# Machine-learning estimates for real and hypothetical materials (not first-principles results)

ML-r2SCANh run on Tl2Cd27Ca6S35 (space group #1) finished: formation enthalpy = -1.04 eV per atom
ML-HSE06, on the structure from r2SCAN+U run on Zn2CuV2O8 (space group Cmce) finished: electronic dielectric constant = 4.33
ML-r2SCAN run on ScZrTi6N8 (110) (space group #225) finished: surface energy per unit area = 2.41 J/m²
ML-r2SCAN+rVV10 run on In2Te2S (space group #44) finished: B0 = 25.1 GPa
ML-r2SCAN+rVV10 with HSE06 band edges run on I4/mmm SrO2(001) on R-3 MgTiO3(0001), fit 2 finished: valence band step from MgTiO3 to SrO2 = 0.99 eV
ML-PBEsol run on Ti3C (space group #194) finished: modulus of rigidity = 68 GPa
an ML model of a dielectric-dependent hybrid with spin–orbit coupling run on junction between β-AlIn0.5Ga0.5O3 and β-(Al0.75In0.25)2O3, (001) orientation, at the in-plane lattice constant of β-Al0.75In0.25GaO3 (remark: this method failed a lab check) finished: valence band step from β-Al1.5In0.5O3 to β-AlIn0.5Ga0.5O3 = 0.29 eV
ML-HSE06 run on amorphous Si56Sb9Te23S12 (remark: a learned potential made the glass) finished: estimated bandgap energy with band tails omitted = 1.74 eV